Zn3ZrS5 in Pnma / ML-r2SCAN+rVV10 / shear elastic modulus 28 GPa
LaGa<sub>2</sub>/InGaAs<sub>2</sub>(001) / ML-r2SCAN with HSE06 band edges (remark: this method failed a lab check) / barrier height Φ<sub>Bn</sub> -0.3 eV
C2/m TaAs2(20-1) on I-42d CaGeN2(110) / ML-r2SCAN+rVV10 with HSE06 band edges (remark: this method failed a lab check) / barrier height Φ<sub>Bn</sub> 2.2 eV
glassy La–Hf–Si–O (25.6 at.% La, 7.1 at.% Hf, 4.9 at.% Si and 62.4 at.% O) / ML-r2SCAN+rVV10 (remark: a learned potential made the glass) / mass density 6.5 g cm⁻³
orthorhombic Ge<sub>2</sub>PtS<sub>5</sub>Se in P2<sub>1</sub>2<sub>1</sub>2 / ML-r2SCAN+rVV10 / estimated E<sub>g</sub> 1.4 eV
strontium in palladium at 650 K / ML-r2SCAN / free energy of grain boundary segregation -1.0 eV
rhombohedral La<sub>2</sub>NiO<sub>6</sub>Zr in R-3, (10-14) face / ML-r2SCAN / C adsorption energy (r2SCAN) 4.1 eV
tetragonal AsBOV in P4/nmm, paired V-on-B and B-on-V antisites, charge: 0 / ML-r2SCAN / energy cost of swapping two nearby atoms 3.2 eV